CH5N5O6PbS in P-1 was studied in ML-r2SCAN+rVV10, where its shear modulus μ equals 11.9 GPa. Hf4 Ir9 Nb3 Ti2 in Immm was studied in ML-DFT-r2SCAN, where its shear modulus μ equals 100 GPa. ErAgGa in P63mc was studied in ML-DFT-r2SCAN, where its shear modulus μ equals 47.6 GPa. C5H8N2O2 in Pnma was studied in ML-r2SCAN+rVV10, where its shear modulus μ equals 6.8 GPa.